Values estimated by a neural network for real and hypothetical materials (not calculations).

Crystal	Space group	System	Functional	E_vac − EF [eV]
Ca3Pd2	P4/mbm	(301) surface	ML-r2SCAN meta-GGA	2.84
In3PdLa2	Pmm2	(001) face	ML-r2SCAN meta-GGA	2.87
LaMn2GeC	Cmcm	(001) surface	ML-r2SCAN meta-GGA	3.22
V2HfB4	Immm	(110) face	ML-r2SCAN meta-GGA	4.30
Sn3Se4	R-3m	(10-14) face	ML-r2SCAN+D4	4.76
Au3Ag	Pm-3m	(221) face	ML-r2SCAN meta-GGA	4.81
PdFeSb6	C2/m	(111) face	ML-r2SCAN meta-GGA	4.54
CaGdTl2	P4/mmm	(203) surface	ML-r2SCAN meta-GGA	3.23
Ir5Sc8Ba2Sb3	I4/mmm	(101) face	ML-DFT (PBEsol)	3.26
PdCaSb2	P4/nmm	(112) face	ML-r2SCAN meta-GGA	4.15
OsZnCa2O6	Cm	(001) face	ML-r2SCAN meta-GGA	4.03
SiZn2Ga	Cmcm	(041) face	ML-r2SCAN meta-GGA	4.31